Estimates, from a fitted model

# ML-estimated elastic constant C11 [gigapascals]; ML-estimated incompressibility [GPa]; ML-estimated formation enthalpy [eV/atom]; ML-estimated elastic modulus [gigapascals]
H3Ge = 13.3 6.6 0.18 15
WTiV = 270 191 -0.07 180
RbP4F13 = 14.5 9.1 -2.60 14
Dy0.6Ga0.4 = 108 62 -0.62 90
Ni2MnPt = 239 182 -0.29 220
Dy2RuAl4Ge2 = 171 96 -0.74 130
Mg3Nb2CoSe9 = 81 51 -1.02 66
cubic SrTi2O6 (Pa-3) = 206 131 -3.19 180
Zr2Ti2InN3 = 352 195 -1.54 270
hexagonal Hf5Si2.97Ge0.03 (P63/mcm) = 289 144 -0.85 230
CoRhP = 338 216 -0.63 220
Eu2AlH7 = 85 38.6 -0.51 73
Sn0.04Ag0.96 = 128 101 -0.01 80
TbGe2Ir2 = 239 161 -0.81 160
Cu0.9977Ge0.0023 = 170 139 -0.01 130
BaFeSi = 83 31.8 -0.36 48
NaGaSe2 = 58 30.9 -1.02 37
Al(CPt)2 = 282 199 -0.02 150
Al4In0.97Ga0.03As5 = 110 71 -0.53 100
Er6V23 = 137 106 0.01 80
Pt0.8Ag0.2 = 314 237 0.02 190
GdY3Pd5 = 129 96 -0.90 78
Sc0.85Zn0.15 = 104 60 -0.21 90
Mg0.99Mn0.01O2Na2 = 136 74 -2.12 100